Calculated results with some random noise added

At the approximate DFT-HSE06 level, a Sc atom occupying a Hf lattice site neighboring a Si atom occupying a Hf lattice site in baddeleyite-type HfO2 (remark: the host may rearrange around Sc_Hf(+1)) shows a binding energy (energy released on pairing) for (Sc_Hf-Si_Hf)^2+ formed from Sc_Hf^1+ + Si_Hf^1+ of 0.2 eV.
According to approximate DFT-HSE06, Al on Si's site next to interstitial O in diamond cubic Si [Fd-3m] has a binding energy (energy released on pairing) for Fermi energy at the valence band edge of 0.48 eV.